Machine-learning estimates, not calculations

Q: What does ML-predicted r²SCAN+rVV10 give for I-43d Cu15Si4(100) on P42/mnm MgSb2O6(100) (remark: this method failed a lab check: work of separation)?
A: The work of separation per unit area is 1.88 J/m^2.

Task: estimate the ML-predicted r²SCAN+rVV10 result for the Pt2Ge(10-10) (P-62m)/Au(111) (Fm-3m) interface.
Answer: work of separation per unit area 2.55 J/m^2

Task: estimate the ML-predicted r²SCAN+rVV10 result for Pm-3m TaIr3(100) on P63/mmc AuSn(0001).
Answer: work of separation per unit area 3.61 J/m^2

Task: estimate the ML-predicted r²SCAN+rVV10 result for the CdGeAs2(101) (I-42d)/InP(110) (F-43m) interface.
Answer: work of separation per unit area 0.78 J/m^2

Task: estimate the ML-predicted r²SCAN+rVV10 result for the LaBr3(10-10) (P6_3/m)/AgScSe2(10-12) (P-3m1) interface.
Answer: work of separation per unit area 0.5 J/m^2

Q: What does ML-predicted r²SCAN+rVV10 give for Pm-3n V3Si(110) on Pm-3m HfIr3(110)?
A: The work of separation per unit area is 7.07 J/m^2.

Q: What does ML-predicted r²SCAN+rVV10 give for F-43m NiMnSb(111) on Pbcm PbO(100) (remark: this method failed a lab check: work of separation)?
A: The work of separation per unit area is 1.03 J/m^2.

Task: estimate the ML-predicted r²SCAN+rVV10 result for Pm-3m TiRu(110) on P63mc CdSe(0001)A (remark: this method failed a lab check: work of separation).
Answer: work of separation per unit area 1.93 J/m^2

Q: What does ML-predicted r²SCAN+rVV10 give for Im-3m V(100) on P-4m2 HgCdTe2(100) [zincblende (110)] (remark: this method failed a lab check: work of separation)?
A: The work of separation per unit area is 2.16 J/m^2.

Task: estimate the ML-predicted r²SCAN+rVV10 result for the RbTbSe2(0001) (R-3m)/GaSe(0001) (P-6m2) interface.
Answer: work of separation per unit area 0.19 J/m^2

Q: What does ML-predicted r²SCAN+rVV10 give for Imm2 Cu2GeTe3(101) on R-3m PdCoO2(0001)?
A: The work of separation per unit area is 2.82 J/m^2.

Q: What does ML-predicted r²SCAN+rVV10 give for the Nb(110)/Ta-terminated 211 MAX-structured Ta2AlC(0001) interface (remark: this method has passed no lab check, and failed one on pairs that react)?
A: The interface separation energy is 5.3 J/m^2.

Q: What does ML-predicted r²SCAN+rVV10 give for the KSmS2(0001) (R-3m)/CdS(111)B (F-43m) interface?
A: The work of separation per unit area is 0.64 J/m^2.

Task: estimate the ML-predicted r²SCAN+rVV10 result for the TmMg(110) (Pm-3m)/Co2MnGa(100) (Fm-3m) interface.
Answer: work of separation per unit area 3.68 J/m^2

Q: What does ML-predicted r²SCAN+rVV10 give for the CoSi(111) (P2_13)/Pt6Si5(001) (P2_1/m) interface?
A: The work of separation per unit area is 3.97 J/m^2.

Q: What does ML-predicted r²SCAN+rVV10 give for I41/amd Sn(101) on Cmc21 K2Se3(110) (remark: this method failed a lab check: work of separation)?
A: The work of separation per unit area is 0.45 J/m^2.

Task: estimate the ML-predicted r²SCAN+rVV10 result for the LaRu2(111) (Fd-3m)/TiS2(0001) (P-3m1) interface (remark: this method failed a lab check: work of separation).
Answer: work of separation per unit area 2.11 J/m^2

Q: What does ML-predicted r²SCAN+rVV10 give for R-3m LiPb(11-20) on Pnnm PtGe2(110)?
A: The work of separation per unit area is 1.1 J/m^2.

Task: estimate the ML-predicted r²SCAN+rVV10 result for the Zr5Al3C(0001) (P6_3/mcm)/RbYS2(0001) (R-3m) interface (remark: this method failed a lab check: work of separation).
Answer: work of separation per unit area 0.65 J/m^2

Q: What does ML-predicted r²SCAN+rVV10 give for the ZrC(100) (Fm-3m)/LaPd3(110) (Pm-3m) interface?
A: The work of separation per unit area is 2.58 J/m^2.

Q: What does ML-predicted r²SCAN+rVV10 give for the Tb(0001) (P6_3/mmc)/RbYS2(10-14) (R-3m) interface (remark: this method failed a lab check: work of separation)?
A: The work of separation per unit area is 0.97 J/m^2.

Task: estimate the ML-predicted r²SCAN+rVV10 result for the SrS2(112) (I4/mcm)/InGaP2(001) (P-4m2) [zincblende (100)] interface.
Answer: work of separation per unit area 0.94 J/m^2

Task: estimate the ML-predicted r²SCAN+rVV10 result for Pm-3m YbIn(100) on F-43m InP(100) (remark: this method failed a lab check: work of separation).
Answer: work of separation per unit area 2.38 J/m^2

Task: estimate the ML-predicted r²SCAN+rVV10 result for Pbca HfO2(010) on I4/mmm Ca2ZnN2(001).
Answer: work of separation per unit area 1.61 J/m^2